Estimates, from a fitted model

For each compound: ML-estimated Young's modulus [GPa]; ML-estimated characteristic Debye temperature [K]; ML-estimated T_m [kelvins]
scandium nickel silicide Sc$_{1.4}$Ni$_{2}$Si$_{1.6}$ = 222, 519, 1780
praseodymium iron cobalt oxide PrFe$_{0.3}$Co$_{0.7}$O$_{3}$ = 191, 435, 1874
InBa$_{2}$SbO$_{6}$ = 221, 477, 2087
calcium titanium nickel oxide CaTi$_{4}$Ni$_{3}$O$_{12}$ = 265, 658, 1922
zirconium terbium fluoride Zr$_{0.6}$Tb$_{0.4}$F$_{2}$ = 94, 326, 1384
Hf4SnO4N = 195, 335, 2226
tetragonal Fe$_{2}$TeP$_{2}$ (#129) = 205, 440, 1317
scandium zinc oxide Sc$_{2}$ZnO$_{4}$ = 206, 600, 2346
DyNi2B2 = 196, 405, 1746
cobalt molybdenum carbide Co$_{2}$MoC$_{4}$ = 337, 631, 1797
Rb$_{3}$SbSe$_{4}$ = 14.2, 128, 886
calcium magnesium zinc arsenide Ca$_{3}$MgZn$_{8}$As$_{8}$ = 91, 312, 1440
tantalum titanium oxide Ta$_{2.2}$Ti$_{5.8}$O$_{0.02}$ = 73, 209, 1732
ZrNiSi2 = 236, 523, 1763
Mg(HSO3)2 = 51, 410, 621
MoNbTi = 152, 341, 2143